Au, dilute Se impurity; ML-DFT-r2SCAN; E_sol relative to the pure solute element 1.04 eV
Sb₂SeS₂ in bilayer form; ML-r2SCAN+rVV10 (remark: this method failed a lab check); interlayer separation energy 0.287 J/m²
Ba₅Bi₂Co₂ [Pnma]; ML-DFT-r2SCAN; bulk modulus B 23.2 GPa
ordered AgBS₁.₅Se₀.₅ [C2], Se antisite on the B site, in the growth regime where the defect forms most readily; ML-r2SCAN+rVV10 with HSE06 band edges (remark: further charges may be stable); defect formation enthalpy with the Fermi energy at midgap 2.69 eV
La4LiSnO [Cmcm]; ML-DFT-r2SCAN; E_f -1.15 eV atom⁻¹
Cu₃Au(111)/X2 oxyorthosilicate-structured Y₂SiO₅(001); ML-r2SCAN+rVV10 with HSE06 band edges; electron Schottky barrier 3.54 eV
ZrGeTe₄(010)/Ge(100) stack, lattice match 2; ML-r2SCAN+rVV10 with HSE06 band edges; valence band lineup (ZrGeTe₄ measured from Ge) -0.31 eV
Cu₂CdSnTe₄(101)/Pd₂Ge(112̄1); ML-r2SCAN+rVV10 (remark: this method failed a lab check); work of interfacial separation 1.41 J/m²
1L SnS₂ contacted by Ti₃C₂Cl₂; ML-r2SCAN+rVV10; unrelaxed work of separation W_sep 0.23 J/m²
Ag₁₀BaNiPdSr [P4/mmm]; ML-DFT-r2SCAN; E_f -0.11 eV atom⁻¹
AsGa₃Te₃ [Pmn2₁]; ML-r2SCAN+rVV10; shear modulus of elasticity 25.1 GPa
amorphous Sc₀.₈Si₀.₂O₁.₆/InGaAs₂ heterojunction; ML-r2SCAN with hybrid band edges (remark: a learned potential made the glass; this method failed a lab check); conduction band lineup (Sc₀.₈Si₀.₂O₁.₆ measured from InGaAs₂) 3.19 eV
(110) AlFe₄Sc surface [F4̄3m]; ML-RPBE; adsorption energy of atomic carbon at the GGA-RPBE level 1.17 eV
NaF(100)/La₂Si₂O₇(011) stack; ML-r2SCAN+rVV10 with HSE06 band edges; valence band lineup (NaF measured from La₂Si₂O₇) -2.57 eV
Ge₂Rh₆SbZn₃ [P6₃/mmc]; ML-DFT-PBEsol; shear modulus of elasticity 64 GPa
amorphous silicon boron aluminum zirconium oxynitride (B/(Si+B+Al+Zr) = 0.17, Al/(Si+B+Al+Zr) = 0.16, Zr/(Si+B+Al+Zr) = 0.06, N/(N+O) = 0.5); ML-r2SCAN+rVV10 (remark: a learned potential made the glass); density 2.88 g/cm³